Surrogate-model predictions

Q: What does ML-predicted HSE06 give for interstitial fluorine beside tin on the gallium site in wurtzite GaN?
A: The complex binding energy, Sn_Ga(+1) + F_i(+1) → Sn_Ga–F_i(+2) is -0.59 eV.

Task: estimate the surrogate HSE06 result for a single Ta atom replacing Si and the Fe interstitial on neighbouring sites in beta-Si3N4.
Answer: association energy for Ta_Si(+1) + Fe_i(+1) → Ta_Si–Fe_i(+2) -0.3 eV